Estimated by a model fitted to DFT

When Fe_int^+3 in AlN (wurtzite) is calculated with surrogate HSE06, the energy barrier for diffusion (excluding formation) is 2.13 eV. When vanadium hopping between interstitial positions in rutile stannic oxide (5+ charge state) is calculated with ML-predicted r²SCAN, the migration barrier is 0.69 eV. When mobile interstitial As in the -1 charge state in zircon, ZrSiO4 is calculated with ML-predicted HSE06, the migration enthalpy is 0.65 eV. We ran ML-r2SCAN on migration of interstitial W in Si (Fd-3m) (diamond-cubic, charge 0) and found that its migration barrier is 2.12 eV. We ran ML-estimated HSE06 on Nb interstitial in charge state 0 in 4H-SiC and found that its migration energy is 2.37 eV. We ran ML-HSE06 on migration of interstitial Fe in BeO (P63mc) (wurtzite, charge +1) and found that its migration barrier is 1.11 eV. When Ni atom at an interstitial site, q = 0 in Ga2O3 (C2/m) (β-phase) is calculated with ML-predicted r2SCAN, the migration barrier is 0.37 eV. We ran estimated r2SCAN on Zr migration by the interstitial mechanism in C (Fd-3m) (diamond-cubic, charge +1) and found that its energy barrier for diffusion (excluding formation) is 2.38 eV. We ran ML-predicted HSE06 on migration of interstitial arsenic in ZrO2 (P42/nmc) (tetragonal, charge +1) and found that its rate-limiting migration barrier is 1.55 eV. When the +2 state of Hf on interstitial sites in Y2O3 (bixbyite) is calculated with estimated HSE06, the migration enthalpy is 2.08 eV. When Mn(i), q = +2 in zinc-blende ZnTe is calculated with ML-r2SCAN, the energy barrier for diffusion (excluding formation) is 0.68 eV. When W migration by the interstitial mechanism in CdTe (F-43m) (zinc-blende, charge +1) is calculated with ML-estimated r2SCAN, the rate-limiting migration barrier is 0.92 eV. We ran ML-estimated r2SCAN on interstitial ruthenium diffusion in Y3Al5O12 (Ia-3d) (garnet, charge +3) and found that its migration barrier is 1.5 eV. When Ti_int, q = +4 in Ge (Fd-3m) (diamond-cubic) is calculated with ML-predicted r2SCAN, the kinetic barrier to long-range diffusion is 1.19 eV. We ran ML-estimated r2SCAN on mobile interstitial Cl in the +3 charge state in La2O3 (hexagonal) and found that its migration barrier is 1.55 eV. When the Hf interstitial carrying total charge +1 in GaSb (F-43m) (zinc-blende) is calculated with estimated r2SCAN, the activation energy for migration is 1.56 eV. When the Lu_Al-V_Al pair [-3] in α-Al2O3 is calculated with ML-estimated r2SCAN, the energy barrier for diffusion (excluding formation) is 2.57 eV. When interstitially diffusing S, q = +2 in Si2N2O (Cmc21) (orthorhombic) is calculated with ML-predicted r2SCAN, the long-range migration barrier is 0.9 eV. We ran surrogate r2SCAN on the C_O–V_O complex carrying total charge 0 in bixbyite In2O3 and found that its hopping barrier for long-range diffusion is 1.99 eV. We ran ML-predicted r2SCAN on interstitial Fe atoms in the +2 charge state in YOF (rhombohedral) and found that its long-range migration barrier is 2.27 eV. We ran ML-predicted r2SCAN on Ge migration by the interstitial mechanism in Sc2O3 (Ia-3) (bixbyite, charge +4) and found that its kinetic barrier to long-range diffusion is 1.99 eV. When migration of interstitial boron in WSe2 (P63/mmc) (bulk 2H, charge +1) is calculated with ML-predicted HSE06, the migration barrier is 1.12 eV. We ran surrogate r2SCAN on O-site S with an adjacent O vacancy in the +2 charge state in litharge-type SnO and found that its migration enthalpy is 1.38 eV. We ran ML-predicted r2SCAN on the Pd interstitial with charge +2 in ZnO (P63mc) (wurtzite) and found that its migration barrier is 0.98 eV.